Estimates for ideal, clean interfaces

compound, functional, remark, result
Pd(001) on TiAl-ended Ti3AlC(111) (antiperovskite structure), estimated r2SCAN+rVV10, "this method has passed no lab check, and failed one on pairs that react", separation work 5.18 J/m^2
BaZrO3 (100) [Pm-3m] covered by TaB (001) [Cmcm], estimated r2SCAN+rVV10, this method failed a lab check: work of separation, ideal work of separation (W_sep) 2.56 J/m^2
TiO2 (100) [P4_2/mnm] covered by InGaSb2 (001) [P-4m2] [zincblende (100)], estimated r2SCAN+rVV10, -, ideal work of separation (W_sep) 0.54 J/m^2
BaAg5 (10-10) [P6/mmm] covered by ZrTe (11-20) [P-6m2], estimated r2SCAN+rVV10, -, ideal work of separation (W_sep) 1.11 J/m^2
CdCl2 (0001) [R-3m] covered by Gd3BiO3 (001) [C2/m], estimated r2SCAN+rVV10, -, ideal work of separation (W_sep) 0.48 J/m^2
Ce (001)/LiF (001) (rock salt type), estimated r2SCAN+rVV10, this method failed a lab check: a work of adhesion's change between two substrates, separation work 0.37 J/m^2
Cmcm LaRh(001) on Pm-3m CoGa(111), estimated r2SCAN+rVV10, -, ideal work of separation (W_sep) 3.2 J/m^2
P4/nmm BiOI(001) on P-421m BaS3(100), estimated r2SCAN+rVV10, -, ideal work of separation (W_sep) 0.29 J/m^2
Ta (110)/Ca-ended CaTiO3 (010) (orthorhombic perovskite type), estimated r2SCAN+rVV10, this method failed a lab check: a work of adhesion's change between two substrates, separation work 1.69 J/m^2
I4/m Ti4O5(100) on P63/mcm Y5Ge3(10-10), estimated r2SCAN+rVV10, -, ideal work of separation (W_sep) 2.46 J/m^2
NbAu2 (10-11) [P6/mmm] covered by PdHg (101) [P4/mmm], estimated r2SCAN+rVV10, -, ideal work of separation (W_sep) 2.57 J/m^2
Pt3Si (11-1) [C2/m] covered by ThTe (111) [Pm-3m], estimated r2SCAN+rVV10, -, ideal work of separation (W_sep) 4.51 J/m^2
CuZn (110)/NbO (110) (niobium monoxide type), estimated r2SCAN+rVV10, "this method has passed no lab check, and failed one on pairs that react", separation work 2.44 J/m^2
NdOCl (001) [P4/nmm] covered by ZrW2 (100) [Fd-3m], estimated r2SCAN+rVV10, this method failed a lab check: work of separation, ideal work of separation (W_sep) 0.81 J/m^2
P4/mmm TiAl(101) on Pmn21 TaIrTe4(001), estimated r2SCAN+rVV10, -, ideal work of separation (W_sep) 1.09 J/m^2
Gd2BiO2 (103) [I4/mmm] covered by MgB2 (10-11) [P6/mmm], estimated r2SCAN+rVV10, -, ideal work of separation (W_sep) 1.73 J/m^2
Fm-3m Rh(111) on Cmcm BaPd(010), estimated r2SCAN+rVV10, -, ideal work of separation (W_sep) 2.04 J/m^2
HoNiSb (110) [F-43m] covered by W (110) [Pm-3n], estimated r2SCAN+rVV10, this method failed a lab check: work of separation, ideal work of separation (W_sep) 3.24 J/m^2
In2Ge2O7 (111) [C2/m] covered by PdHg (101) [P4/mmm], estimated r2SCAN+rVV10, this method failed a lab check: work of separation, ideal work of separation (W_sep) 0.98 J/m^2
C2/m NbAs2(001) on Cmc21 Si2N2O(100), estimated r2SCAN+rVV10, this method failed a lab check: work of separation, ideal work of separation (W_sep) 2.62 J/m^2
BaMg2P2 (0001) [P-3m1] covered by TaTe2 (20-1) [C2/m], estimated r2SCAN+rVV10, this method failed a lab check: work of separation, ideal work of separation (W_sep) 0.54 J/m^2
LaYO3 (001) [Pnma] covered by V (110) [Im-3m], estimated r2SCAN+rVV10, this method failed a lab check: work of separation, ideal work of separation (W_sep) 2.47 J/m^2
CaPdF6 (11-20) [R-3] covered by YPt3 (111) [Pm-3m], estimated r2SCAN+rVV10, this method failed a lab check: work of separation, ideal work of separation (W_sep) 2.73 J/m^2
In (101) [I4/mmm] covered by NbN (10-11) [P-6m2], estimated r2SCAN+rVV10, -, ideal work of separation (W_sep) 2.59 J/m^2